Surrogate-model predictions

Formula & Symmetry & System & Theory & Remark & Result \\
\hline
Si2N2O & - & interstitial I atoms [-1], orthorhombic & ML-predicted HSE06 & - & long-range migration barrier 0.79 eV \\
m-ZrO$_2$ & - & defect pair of the vanadium interstitial and La on the Zr site & ML-predicted HSE06 & shallow levels aren't counted & transition level above valence band (+3/+2) 0.26 eV \\
ZnO & P63mc & Ti_int^+2, wurtzite & ML-predicted r2SCAN & - & kinetic barrier to long-range diffusion 1.14 eV \\
bixbyite Y2O3 & - & one C atom in place of a host Y atom as a nearest neighbour of an extra Na atom between lattice sites & ML-predicted HSE06 & shallow levels aren't counted & transition level above valence band (+3/+2) 0.44 eV \\
Al2O3 & - & Cu on interstitial sites, q = +2, θ-phase & surrogate HSE06 & - & migration barrier 0.32 eV \\
polar orthorhombic HfO2 & - & interstitial Co next to interstitial O & ML-HSE06 & - & binding energy (positive if they attract) (Co_i(+1) + O_i(-2) → Co_i–O_i(-1)) 0.69 eV \\
ZB InP & - & Ga_P substitutional defect immediately neighbouring N at a site normally held by P & surrogate HSE06 & - & binding energy for all-neutral constituents 0.38 eV \\
AlN & - & mobile interstitial Te, q = +2, wurtzite & ML-HSE06 & - & kinetic barrier to long-range diffusion 1.76 eV \\
3C-SiC & F-43m & Pt at a Si site next to Ti in place of one Si atom & surrogate HSE06 & shallow levels aren't counted & E(+1/0) − E_VBM 0.31 eV \\
β-Ga2O3 & - & N_O-C_i pair & ML-HSE06 & - & fixed-charge binding energy for N_O(-1) + C_i(+1) → N_O–C_i(0) 1.17 eV \\
zinc-blende GaAs & F-43m & O substituting for As adjacent to one K atom in place of a host Ga atom & surrogate HSE06 & shallow levels aren't counted & transition level above valence band (0/-1) 0.3 eV \\
antiferrodistortive SrTiO3 & - & nearest-neighbour configuration of the Zr-on-Sr substitution and Re substituting for Ti & ML-predicted HSE06 & shallow levels aren't counted & E(+4/+3) − E_VBM 2.48 eV \\
α-quartz SiO2 & - & complex of the Li interstitial and P on the Si sublattice at nearest-neighbour separation & estimated HSE06 & shallow levels aren't counted & 0/-2 charge-state transition energy above the VBM 7.59 eV \\
β-Si3N4 & - & Ge_Si-Re_Si pair & ML-HSE06 & shallow levels aren't counted & 0/-1 ionization level above the VBM 4.12 eV \\
hexagonal La2O3 & - & Ga on the O sublattice immediately neighbouring the Ga_O substitutional defect & ML-HSE06 & - & binding energy of the complex formed via Ga_O(+3) + Ga_O(+3) → Ga_O–Ga_O(+6) -0.13 eV \\
zinc-blende SiGe & F-43m & F_i-Fe_i complex, an ordered alloy & ML-estimated HSE06 & shallow levels aren't counted & transition level above valence band (+1/0) 0.05 eV \\
GaN & P63mc & Se_N–V_N complex in the +2 charge state, wurtzite & estimated HSE06 & - & migration barrier 4.37 eV \\
garnet Y3Al5O12 & - & Mo_i in the +3 charge state & ML-r2SCAN & - & migration enthalpy 1.39 eV \\
B3 AlAs & - & nearest-neighbour configuration of Sr at a site normally held by Al and a single As interstitial & ML-predicted HSE06 & - & binding energy for Sr_Al(-1) + As_i(+1) → Sr_Al–As_i(0) 0.83 eV \\
germanium & - & P substituting for Ge adjacent to Mn substituting for Ge & ML-HSE06 & - & binding energy (Fermi level at mid-gap) 0.57 eV \\
hafnon, HfSiO4 & - & As_O-V_Hf pair & estimated HSE06 & shallow levels aren't counted & transition level below conduction band (-4/-5) 2.2 eV \\
rutile GeO2 & - & Ag on Ge's site next to Ge on O's site & ML-predicted HSE06 & - & defect-pair binding energy for Ag_Ge(-3) + Ge_O(0) → Ag_Ge–Ge_O(-3) 1.01 eV \\
C & Fd-3m & Sn_C-F_i complex & surrogate HSE06 & - & binding energy evaluated at the valence band's top 1.04 eV \\
HfZrO4 & Pc & As_Hf-In_Hf complex, an ordered alloy & ML-predicted HSE06 & - & energy released by the reaction As_Hf(+1) + In_Hf(+1) → As_Hf–In_Hf(+2) 0.27 eV \\